* Al0.375Ga0.625P0.8125Sb0.1875/AlP0.9375Sb0.0625 on GaP(110): ML-HSE06 + spin-orbit coupling (remark: this method failed a lab check) valence-band offset (first layer minus the second layer) 0.6 eV
* interface of InAsP (18.75% P) with indium arsenide on In0.75Al0.25As(001): ML-HSE06 + spin-orbit coupling (remark: this method failed a lab check) valence-band offset (first layer minus the second layer) -0.1 eV
* GaAs/GaP on GaP0.9375Sb0.0625(110): ML-HSE06 + spin-orbit coupling (remark: this method failed a lab check) valence-band offset (first layer minus the second layer) 0.7 eV
* Si0.8125Ge0.1875/Si0.84375Ge0.15625 on Si0.21875Ge0.78125(001): ML-HSE06 + spin-orbit coupling (remark: this method failed a lab check) valence-band offset (first layer minus the second layer) 0.0 eV